Approximate values: calculated results with some random noise added.

The VBM of GaSb relative to Al$_{0.3125}$Ga$_{0.6875}$P$_{0.125}$Sb$_{0.875}$ obtained with approximate HSE06+SOC for GaSb/Al0.3125Ga0.6875P0.125Sb0.875 on GaSb(001) is 0.2 eV.
System: Sb for Ge in plane 4 (site 3, with 2 Ge and 2 Si as neighbours) at a contact of amorphous Ti0.50(Si,Ge)0.50 on Si0.5Ge0.5, sample 10; functional: approximate r²SCAN (VASP, relaxed, spin orbit: False); segregation energy with respect to a bulk site: -0.78 eV.
For Ti$_\text{i}$ migration in hexagonal La$_2$O$_3$ (q=+4) (remark: The lowest form's or the saddle's largest moves, in the smaller cell and then in HSE06, add up to over 0.8 Å, so HSE06's value is less sure), we find the approximate hybrid DFT (HSE06) energy barrier for migration within the (0 0 1) plane to be about 1.26 eV.
In this work, the work per unit area to separate the interface into two free surfaces for tetragonal MgF$_2$(110) on a tetragonal Bi$_2$O$_2$Se(101) substrate at the approximate r²SCAN+rVV10 level is about 0.46 J/m².
[approximate DFT (r2SCAN)] The grain boundary segregation energy per defect for the Σ13(320) GB of Cu (2× cell, one V_Cu each at the loosely and tightly packed sites) is about -1.10 eV.
We report the approximate DFT (r2SCAN) energy barrier for migration within the (0 0 1) plane for In$_\text{i}$ migration in bulk 2H-WSe$_2$ (q=+1) (remark: r2SCAN's barrier changed by -0.24 eV from the smaller supercell to the larger, so it may not be converged in the cell's size) as about 1.63 eV.
The approximate hybrid DFT (HSE06) result for the binding energy (positive means attraction) for neutral defects of O at the N position paired with C at the N position in beta-Si$_3$N$_4$ (remark: the host may rearrange around O_N(0)) is about 2.5 eV.
Here the work per unit area to separate the interface into two free surfaces for I-42m Zr3GeO8(001) on Fm-3m Cs2SnCl6(100) is given by approximate r²SCAN+rVV10 as 0.4 J/m².
Our approximate HSE06+SOC estimate of the CBM of Al$_{0.75}$Ga$_{0.25}$P relative to In$_{0.0625}$Al$_{0.9375}$As$_{0.5}$P$_{0.5}$ for In0.0625Al0.9375As0.5P0.5/Al0.75Ga0.25P on AlP(001) is about -0.20 eV.
If approximate DFT (r2SCAN) is used for a vacant O site paired with N at the O position in cubic Y$_2$O$_3$, the resulting minimum energy found with respect to the nearest pair for charge +1 and defect–defect distance 4.67 Å is 0.49 eV.
System: C on O's site next to Y on Hf's site in monoclinic HfO2 (P21/c); functional: approximate PBE0; transition level ε(0/2−) measured from the VBM: about 4.11 eV.
For a H interstitial defect paired with N at the P position in zinc-blende GaP, approximate hybrid DFT (HSE06) gives the binding energy (positive means attraction) for neutral defects as 1.4 eV.
